The following values are all machine-learning estimates of the named functional's results, rather than calculations or measurements. Some random noise has been added.

The table lists the estimated HSE06 pair stabilization energy (energy saved by combining two neutral defects into a neutral complex) for the product of an interstitial Ag atom falling into the V_O defect in wurtzite BeO as 5.76 eV.
The value we adopt for the estimated HSE06 neutral-pair binding energy of the nearest-neighbour pair of a single Hf interstitial and Al at an interstitial site in TiO2 (I41/amd) is about -0.5 eV.
The estimated HSE06 prediction for the neutral binding energy (referenced to the two isolated neutral defects, positive if pairing is favoured) of a pair of adjacent defects in hafnon, HfSiO4 comprising interstitial Sc and Na on the Hf sublattice is 10.11 eV.
For the defect-pair binding energy of S occupying one O site paired with Mo at an interstitial site at nearest-neighbour distance in litharge-type SnO (remark: all defects neutral), estimated HSE06 yields 0.30 eV.
The short answer is that the estimated HSE06 neutral complex binding energy for the 1NN complex of the Br_F substitutional defect with the Zr interstitial in fluorite CaF2 is about -0.1 eV.
Turning to the nearest-neighbour configuration of interstitial Au and Pd at a site normally held by Hf in HfO2 (Pca21), the estimated HSE06 pair dissociation energy (energy needed to split the neutral pair into isolated neutral defects) amounts to 3.3 eV.
With exchange and correlation described by estimated HSE06, the binding energy (cost of moving the two defects far apart, all species neutral) for a complex of an interstitial B atom and an extra Sc atom between lattice sites at nearest-neighbour separation in BN (P63/mmc) is 3.4 eV.
Estimated HSE06 puts the complex binding energy (sum of the two neutral formation energies minus that of the neutral pair) for C occupying one O site immediately neighbouring Si occupying one O site in bixbyite Y2O3 at about 2.71 eV.
Estimated HSE06 predicts the neutral-pair binding energy (positive when the pair is more stable than its separate neutral parts) for the F_O substitutional defect in the first coordination shell of a single Ag interstitial in quartz-type GeO2 to be about 0.51 eV.
The binding energy (neutral pair relative to its separate neutral parts, positive if bound) for one H atom in an interstitial position in the first coordination shell of Hf occupying one Sn site in rutile SnO2, according to estimated HSE06, is 0.99 eV.
